Estimated by a model fitted to DFT

We ran surrogate r²SCAN+rVV10 on trigonal GeO2(10-11) deposited on RbTmO2(10-14) and found that its interfacial work of separation is 1.3 J/m^2.
When P6/mmm YSi2(10-10) on R-3m KLaS2(10-14) is calculated with surrogate r²SCAN+rVV10 (remark: this method failed a lab check: work of separation), the interfacial work of separation is 0.64 J/m^2.
We ran surrogate r²SCAN+rVV10 on Cs(100) deposited on LuIr2(100) and found that its interfacial work of separation is 1.33 J/m^2.
We ran surrogate r²SCAN+rVV10 on LaPb3(100) deposited on Nb5Si3(110) and found that its interfacial work of separation is 2.62 J/m^2.